Estimated by a model fitted to DFT

compound	theory	remark	result
Ti(0001) on top of Co2Al9(001)	ML-estimated r²SCAN+rVV10	-	work of interfacial separation 4.29 J m⁻²
Ni3C(01-12) on top of CaAg(010)	ML-estimated r²SCAN+rVV10	-	work of interfacial separation 2.92 J m⁻²
BaNb4O6(001) on top of CaCN2(01-12)	ML-estimated r²SCAN+rVV10	this method failed a lab check: work of separation	work of interfacial separation 0.87 J m⁻²
Ag(001) on Ta-ended Ta2N(0001) (ε-Fe2N structure)	ML-estimated r²SCAN+rVV10	this method has passed no lab check, and failed one on pairs that react	work of separation (WoS) 3.32 J m⁻²
NbAu2(10-11) on top of ScAuSn(110)	ML-estimated r²SCAN+rVV10	this method failed a lab check: work of separation	work of interfacial separation 2.88 J m⁻²
Nb5N6(0001) on top of TiTe2(0001)	ML-estimated r²SCAN+rVV10	-	work of interfacial separation 1.79 J m⁻²
Nb(110) on Re-ended ReB2(0001) (rhenium diboride structure)	ML-estimated r²SCAN+rVV10	this method has passed no lab check, and failed one on pairs that react	work of separation (WoS) 5.42 J m⁻²
NiGe(001) on top of CuRhO2(11-20)	ML-estimated r²SCAN+rVV10	this method failed a lab check: work of separation	work of interfacial separation 2.22 J m⁻²
ThGe(100) on top of YH2(110)	ML-estimated r²SCAN+rVV10	-	work of interfacial separation 1.46 J m⁻²
AgIn5Se8(001) on top of BaHfN2(001)	ML-estimated r²SCAN+rVV10	-	work of interfacial separation 0.82 J m⁻²
Mo2C(111) on top of InTaO4(11-1)	ML-estimated r²SCAN+rVV10	this method failed a lab check: work of separation	work of interfacial separation 2.59 J m⁻²
CoSi2(111) on top of CuAlS2(110)	ML-estimated r²SCAN+rVV10	this method failed a lab check: work of separation	work of interfacial separation 1.02 J m⁻²